Formula, Symmetry, Case, Theory, Remark, Result
amorphous Si7Se93, -, -, ML-r2SCAN+rVV10, a learned potential made the glass, Young modulus 11.4 GPa
Li6Hf2O7, C2/c, -, "ML-r2SCAN+rVV10, averaged at 300 K", -, avg. mh* 2.40 m_e
Ta2AlC/SiGe(110) stack, -, -, ML-r2SCAN with HSE06 band edges, this method failed a lab check, n-type Schottky barrier 0.46 eV
Co3Si4, "Amm2, orthorhombic", -, "ML-r2SCAN, quasi-harmonic to first order", -, average linear CTE at room temperature (r2SCAN) 8.5 ppm/°C
"Al2O3/V3Nb interface, with 7 interfacial O atoms per nm²", -, -, ML-r²SCAN, a learned potential made the glass; this method failed a lab check, "effective gate work function φm,eff 4.30 eV"
K2CdZnF6(111) surface, "P4/mmm, tetragonal", from the bulk band edges, ML-r²SCAN, -, valence band maximum below the vacuum level 6.36 eV
K/3C-SiC(001) stack, -, -, ML-r²SCAN, -, specific interfacial energy 1.87 J m⁻²
single-layer MoS2 on a ZrTe2 electrode, -, -, ML-r2SCAN+rVV10, -, work of separation without relaxation 0.26 J m⁻²
In0.5Ga0.5As0.1875Sb0.8125/AlAs0.75Sb0.25 heterostructure on a (001) GaSb substrate, -, -, ML-HSE06 + spin-orbit coupling, this method failed a lab check, valence band offset of In0.5Ga0.5As0.1875Sb0.8125 with respect to AlAs0.75Sb0.25 0.65 eV
HfSiO4/crystalline Ti interface, -, -, ML-r²SCAN, a learned potential made the glass; this method failed a lab check, "effective gate work function φm,eff 3.92 eV"
amorphous Zr0.76Y0.15Nb0.09Ox, -, -, ML-r2SCAN+rVV10, a learned potential made the glass, formation energy per atom (E_form) -3.63 eV atom⁻¹
YInO3/SrHf0.25Sn0.75O3 heterostructure on a (001) LaGa0.75Sc0.25O3 substrate, -, -, an ML model of a dielectric-dependent hybrid + spin-orbit coupling, this method failed a lab check, conduction band offset of SrHf0.25Sn0.75O3 with respect to YInO3 -0.15 eV